Estimates from a network trained on simulations for possibly hypothetical materials (not calculations):

With ML-DFT-r2SCAN, we obtain for CaIrGa2Al2 in Pmma an interband contribution to ε_2 at 5 eV of 8.39. With ML-r2SCAN shifted to the HSE06 gap, we obtain for Rb2AcNpO6 in P21/c an Abbe number of 22.0.